Machine-learning estimates, not calculations

compound & case & theory & remark & thermodynamic -3/-5 level above the valence band [eV] \\
\hline
monoclinic HfO2 & complex of Ca at a Hf site and a Li_Hf substitution & surrogate HSE06 & shallow levels aren't counted & 2.53 \\